Estimates, from a fitted model

# ML-estimated thermal conductivity k [W/(m K)]; ML-estimated volume per atom [Å³]; ML-estimated Debye temperature [K]
Zn0.3Ga0.9P0.7S0.1: 4.37 19.93 360
Mg0.1Cd0.9S [P63mc]: 4.88 24.7 220
LiY0.97Er0.03F4 [I41/a, no. 88]: 5.4 11.97 430
Al5 In3 O12: 8.9 10.36 640
CuMn2S3: 2.83 18.78 280
stannic chloride (SnCl4): 1.25 31.7 130
La3Ga5O12: 4.62 13.28 450
Al4 Cl9 I3: 1.12 32.0 130
P1 Pr1 Se4: 1.22 27.2 200
LiCaBi [Pnma]: 2.41 25.9 230
Ga2 P2 Sr1: 5.9 22.4 360
YRhSb: 10.1 20.8 270
Cd1 S6 Ta2: 3.41 21.0 220
Cu3NbS3.33Se0.67 [P-43m]: 2.99 20.5 290
chromium diarsenide (CrAs2): 6.4 16.08 430
Na6 S4 Sr1: 2.91 23.7 340